Machine-learning estimates, not calculations

{"compound": "ErAs(100) on a ScPO4(110) substrate", "method": "estimated r²SCAN+rVV10", "remark": "this method failed a lab check: work of separation", "ideal work of separation [J/m^2]": 0.72}
{"compound": "R32 Ni3Se2(01-12) on Im-3m Nb(111)", "method": "estimated r²SCAN+rVV10", "ideal work of separation [J/m^2]": 3.77}
{"compound": "P42/mnm IrO2(110) on I4/mmm La2BiO2(103)", "method": "estimated r²SCAN+rVV10", "ideal work of separation [J/m^2]": 2.23}
{"compound": "I4/mmm In(101) on P-6m2 NbN(10-12)", "method": "estimated r²SCAN+rVV10", "ideal work of separation [J/m^2]": 2.6}